Learned estimates of DFT results for known or invented materials (not first-principles results)

## C15H6CuN7S (space group Pmn21)
ML-r2SCAN+rVV10 results
electron density-of-states effective mass: 5.2 m_e

## Ba6 O9 Ru2 (space group I4/m)
ML-hybrid DFT (HSE06) results
predicted smallest direct gap: 1.61 eV